La2NiAu in P21/m was studied in ML-r2SCAN, where its K_0 equals 61 GPa.
a ScAg4 contact to GaN (10-10) was studied in ML-r2SCAN, where its energy per unit interface area equals 0.21 J m⁻².
Within ML-r2SCAN with HSE06 band edges, V_O in monoclinic W2CaSI2O8 in Cc, #9 (remark: further charges may be stable) is found to have a (0/+) defect level above the top of the valence band of 0.98 eV.
Si vacancy in HfSi6Te8 in R-3 (in the growth that favours it most) was studied in ML-r2SCAN+rVV10 with HSE06 band edges (remark: further charges may be stable), where its defect formation energy at mid-gap equals 0.70 eV.
Within ML-r2SCAN, melt-quenched amorphous Si0.7Mg0.18Ti0.12O1.82 (remark: a learned potential made the glass) is found to have an estimated energy gap including band tails of 3.16 eV.
triclinic C6H4O2GdBr in P-1, #2 was studied in ML-r2SCAN+rVV10, where its electron effective mass m* equals 14.2 m_e.
Within ML-r2SCAN+U, a neutral O vacancy in Co3Zn2O8 in C2/m (O-rich) is found to have an energy of formation of 1.64 eV.
hexagonal FeTiB in P-62m, #189 was studied in ML-r2SCAN, where its K_0 equals 247 GPa.
Within ML-r2SCAN with HSE06 band edges, a NbAl3 contact to InGaAs2 (001) (remark: this method failed a lab check) is found to have a Schottky barrier Φ_n of -0.18 eV.
Fe migration by the vacancy mechanism in Fe4Si in I4/m (path: the easiest) was studied in ML-r2SCAN on a learned potential's paths, where its migration barrier E_m equals 0.56 eV.
Within ML-r2SCAN+rVV10 with HSE06 band edges, the monolayer MoTe2/TaSe2 interface (remark: this method failed a lab check) is found to have a Schottky barrier Φ_n of 1.37 eV.
a Pd (001) coating on rock salt-structured ZrN (110) was studied in ML-r2SCAN+rVV10 (remark: this method failed a lab check), where its work of separation equals 3.87 J m⁻².
Interstitial O in GdAlO3 in P2/m was studied in ML-r2SCAN with HSE06 band edges (remark: further charges may be stable), where its (-/0) defect level above the top of the valence band equals 2.70 eV.
BaO (100) deposited on MgTi2O5 (001) was studied in ML-r2SCAN+rVV10 (remark: this method failed a lab check), where its work of separation equals 1.27 J m⁻².
monoclinic Sn8Ba3Li4 in C2/m, #12 was studied in ML-r2SCAN, where its plasma frequency equals 2.05 eV.
Within ML-r2SCAN+U and HSE06, triclinic C11H15N3O3S in P-1, #2 is found to have a static dielectric constant ε_0 of 3.95.
Within ML-r2SCAN+U and HSE06, Na2Ge(SO4)2·2H2O in P-1 is found to have a static dielectric constant ε_0 of 6.8.
Within ML-r2SCAN+rVV10, melt-quenched amorphous Ge0.9Ta0.08La0.02O2.03 (remark: a learned potential made the glass) is found to have an elastic modulus (E) of 48.7 GPa.
BaBeTi2O6 in Fm-3m was studied in ML-HSE06 (remark: without LO-TO splitting), where its highest-frequency Γ mode without LO–TO splitting equals 853 cm-1.
Within ML-r2SCAN, the Y impurity in Co at T = 650 K is found to have a GB segregation free energy of -1.51 eV.
A (100) slab of orthorhombic Sn3O2 in Cmme, #67 was studied in ML-r2SCAN+rVV10, where its work function φ equals 4.20 eV.
the InxGa1−xAs (x = 0.8125)/In0.125Al0.75Ga0.125As0.4375Sb0.5625 interface on a (001) In0.2Ga0.8As substrate was studied in ML-HSE06 with spin–orbit coupling (remark: this method failed a lab check), where its CBO (In0.125Al0.75Ga0.125As0.4375Sb0.5625 relative to In0.8125Ga0.1875As) equals 0.86 eV.
Within ML-r2SCAN, orthorhombic Ru8Cu3Ga4Sc3Mg2 in Cmcm, #63 is found to have a plasma frequency of 2.88 eV.
V_O^{0} in monoclinic ZnSr2PoO6 in C2/m, #12 (O-rich) was studied in ML-r2SCAN, where its energy of formation equals 1.59 eV.